| formula | symmetry | method | onset of direct absorption at 1 per μm [eV] |
|---|---|---|---|
| K3Ba2NbN4 | Pnma | ML-r2SCAN shifted to the HSE06 gap | 3.0 |
| CuMoO4 | C2/m | ML-r2SCAN shifted to the HSE06 gap | 3.8 |
| ordered Mg0.5Zn0.5Sb | Pca21 | ML-r2SCAN shifted to the HSE06 gap | 1.1 |
| Ba2Bi2CaCuH14 | C2/c | ML-r2SCAN shifted to the HSE06 gap | 2.4 |
| C10H9ClO3 | P-1 | ML-r2SCAN+rVV10 shifted to the HSE06 gap | 3.8 |
| GaSc3Se2SnTe6 | P1 | ML-r2SCAN+rVV10 shifted to the HSE06 gap | 1.2 |
| H7MnN2O4 | P1 | ML-r2SCAN+rVV10 shifted to the HSE06 gap | 3.6 |
| FrBeH3 | C2/m | ML-r2SCAN shifted to the HSE06 gap | 5.2 |
| CrF2H2 | C2/m | ML-r2SCAN+U+rVV10 shifted to the HSE06 gap | 4.8 |
| As4BaGe2Zn | I-4 | ML-r2SCAN shifted to the HSE06 gap | 1.0 |
| Bi4I2O5 | P21 | ML-r2SCAN shifted to the HSE06 gap+SOC | 2.9 |
| CsO4Tc | I41/a | ML-r2SCAN shifted to the HSE06 gap | 5.0 |
| Ga3In3Mg6Se8Te4 | Pnnm | ML-r2SCAN shifted to the HSE06 gap | 1.9 |
| CdCs4I13Rb | C2 | ML-r2SCAN+rVV10 shifted to the HSE06 gap | 2.2 |
| AgInLiSe4Tl | I-4 | ML-r2SCAN+rVV10 shifted to the HSE06 gap | 1.2 |
| As2Hg | Pna21 | ML-r2SCAN shifted to the HSE06 gap | 1.2 |
| BrN3Nd6S4 | Pnma | ML-r2SCAN shifted to the HSE06 gap | 2.4 |
| SrSnCrO5 | C2/c | ML-r2SCAN+U shifted to the HSE06 gap | 2.3 |
| Cr3GaO6 | Fd-3m | ML-r2SCAN shifted to the HSE06 gap | 4.6 |
| Sr2BiAlO5 | Pc | ML-r2SCAN shifted to the HSE06 gap | 4.2 |
| Bi2Li3S6Tm | C2/m | ML-r2SCAN shifted to the HSE06 gap+SOC | 2.3 |
| C12H15Br3 | P-1 | ML-r2SCAN+rVV10 shifted to the HSE06 gap | 4.9 |
| Cr2MgNa3O6 | P-1 | ML-r2SCAN shifted to the HSE06 gap | 2.1 |
| LaSe5Sn3Tl | R3m | ML-r2SCAN shifted to the HSE06 gap | 1.2 |
| CeGeNa2S4 | P2/m | ML-r2SCAN+rVV10 shifted to the HSE06 gap | 1.4 |
| AsHO5Pd | P-1 | ML-r2SCAN shifted to the HSE06 gap | 2.7 |
| Ba4Br13Cs2LiSn | Immm | ML-r2SCAN+rVV10 shifted to the HSE06 gap | 4.2 |
| HoKO12P4 | P21/c | ML-r2SCAN shifted to the HSE06 gap | 8.2 |
| AuBaScSe3 | Cmcm | ML-r2SCAN+rVV10 shifted to the HSE06 gap | 1.9 |
| C7H13Gd3HgN2 | Cc | ML-r2SCAN+rVV10 shifted to the HSE06 gap | 3.1 |
| Cl8Cs5Fr3 | R-3m | ML-r2SCAN+rVV10 shifted to the HSE06 gap | 6.1 |
| Ca3Ge2LaO8 | Pnma | ML-r2SCAN+U shifted to the HSE06 gap | 1.4 |